Surrogate-model predictions

Within ML-predicted r2SCAN+rVV10, Pnnm CuSe2(101) covered by I4/mmm TiAl3(001) is found to have a work of separation of 3.06 J m⁻².

Within ML-predicted r2SCAN+rVV10, I4/mmm NbGa3(112) covered by Im-3m Ta(110) is found to have a work of separation of 4 J m⁻².